Compound, Theory, Remark, Estimated optical band gap (Tauc) [eV]
amorphous Ga35Si31Al18Zn16 oxide, ML-r²SCAN with HSE06's shift, a learned potential made the glass; this method failed a lab check, 4.22
amorphous In46Ag31W23 oxide, ML-r²SCAN with HSE06's shift, a learned potential made the glass; this method failed a lab check, 2.97
glassy GeBTeSe (atomic ratio Ge:B:Te:Se = 10:4:71:15), ML-r²SCAN with HSE06's shift, a learned potential made the glass; this method failed a lab check, 0.68
glassy AsS (atomic ratio As:S = 14:86), ML-r²SCAN with HSE06's shift, a learned potential made the glass; this method failed a lab check, 2.34
glassy NbAsTe (atomic ratio Nb:As:Te = 6:33:61), ML-r²SCAN with HSE06's shift, a learned potential made the glass; this method failed a lab check, 0.71
"glassy Ca–Nb–Ge–O (30.4 at.% Ca, 7.2 at.% Nb, 4.7 at.% Ge and 57.7 at.% O)", ML-r²SCAN with HSE06's shift, a learned potential made the glass; this method failed a lab check, 4.73
glassy WSe (atomic ratio W:Se = 39:61), ML-r²SCAN with HSE06's shift, a learned potential made the glass; this method failed a lab check, 2.00
"glassy La–Zr–Ti–Al–O–N (18.3 at.% La, 11.4 at.% Zr, 5.7 at.% Ti, 5.3 at.% Al, 39.2 at.% O and 20.2 at.% N)", ML-r²SCAN with HSE06's shift, a learned potential made the glass; this method failed a lab check, 3.38
glassy Nb23.4Ti3.6Lu3O70.1, ML-r²SCAN with HSE06's shift, a learned potential made the glass; this method failed a lab check, 4.19
glassy HfSbTeSe (atomic ratio Hf:Sb:Te:Se = 30:40:11:19), ML-r²SCAN with HSE06's shift, a learned potential made the glass; this method failed a lab check, 1.26
glassy GeSbTe (atomic ratio Ge:Sb:Te = 28:14:58), ML-r²SCAN with HSE06's shift, a learned potential made the glass; this method failed a lab check, 0.51
amorphous Fe63Ti19Nb9P9 oxide, ML-r²SCAN with HSE06's shift, a learned potential made the glass; this method failed a lab check, 4.03
"glassy Al–Hf–Y–Ti–O (13.6 at.% Al, 10.7 at.% Hf, 7 at.% Y, 5.5 at.% Ti and 63.2 at.% O)", ML-r²SCAN with HSE06's shift, a learned potential made the glass; this method failed a lab check, 4.43
"glassy Ba–Hf–Ta–O (26.5 at.% Ba, 10.4 at.% Hf, 4.6 at.% Ta and 58.6 at.% O)", ML-r²SCAN with HSE06's shift, a learned potential made the glass; this method failed a lab check, 4.79
amorphous B38Ge32C30 oxide, ML-r²SCAN with HSE06's shift, a learned potential made the glass; this method failed a lab check, 5.96
glassy Ti25Ta6.2Ba1.6O67.2, ML-r²SCAN with HSE06's shift, a learned potential made the glass; this method failed a lab check, 4.11
glassy GaGeSe (atomic ratio Ga:Ge:Se = 35:22:43), ML-r²SCAN with HSE06's shift, a learned potential made the glass; this method failed a lab check, 1.04
amorphous Ge42As13Se45, ML-r²SCAN with HSE06's shift, a learned potential made the glass; this method failed a lab check, 0.90
"glassy Sn–Zn–Hf–In–O (15.8 at.% Sn, 10.9 at.% Zn, 7.5 at.% Hf, 3.4 at.% In and 62.5 at.% O)", ML-r²SCAN with HSE06's shift, a learned potential made the glass; this method failed a lab check, 2.85
"glassy Zr–Na–Al–O (25.5 at.% Zr, 9.3 at.% Na, 3.9 at.% Al and 61.4 at.% O)", ML-r²SCAN with HSE06's shift, a learned potential made the glass; this method failed a lab check, 5.30
glassy Hf29.1Al2.7La2.4O65.8, ML-r²SCAN with HSE06's shift, a learned potential made the glass; this method failed a lab check, 5.53
glassy GeTeSe (atomic ratio Ge:Te:Se = 23:26:51), ML-r²SCAN with HSE06's shift, a learned potential made the glass; this method failed a lab check, 1.21
"glassy Nb–Ti–La–O (17.4 at.% Nb, 7.6 at.% Ti, 6.6 at.% La and 68.5 at.% O)", ML-r²SCAN with HSE06's shift, a learned potential made the glass; this method failed a lab check, 4.26
glassy SiTeS (atomic ratio Si:Te:S = 42:16:42), ML-r²SCAN with HSE06's shift, a learned potential made the glass; this method failed a lab check, 2.07
amorphous Ni72Al17Ti11 oxide, ML-r²SCAN with HSE06's shift, a learned potential made the glass; this method failed a lab check, 4.11
glassy SbTeSe (atomic ratio Sb:Te:Se = 53:18:29), ML-r²SCAN with HSE06's shift, a learned potential made the glass; this method failed a lab check, 0.58
"glassy Si–Ti–Mg–O (24.6 at.% Si, 6.2 at.% Ti, 3.8 at.% Mg and 65.4 at.% O)", ML-r²SCAN with HSE06's shift, a learned potential made the glass; this method failed a lab check, 4.67
"glassy Hf–Zr–La–Mg–O (16.3 at.% Hf, 10.6 at.% Zr, 4.6 at.% La, 3.9 at.% Mg and 64.6 at.% O)", ML-r²SCAN with HSE06's shift, a learned potential made the glass; this method failed a lab check, 5.35
amorphous Hf51Zr27P22 oxynitride with 49% N, ML-r²SCAN with HSE06's shift, a learned potential made the glass; this method failed a lab check, 3.35
glassy Si30.6Mg4.2O65.3, ML-r²SCAN with HSE06's shift, a learned potential made the glass; this method failed a lab check, 7.06
glassy GeSi (atomic ratio Ge:Si = 92:8), ML-r²SCAN with HSE06's shift, a learned potential made the glass; this method failed a lab check, 0.55
amorphous Ta51Zr27Cu22 oxide, ML-r²SCAN with HSE06's shift, a learned potential made the glass; this method failed a lab check, 4.39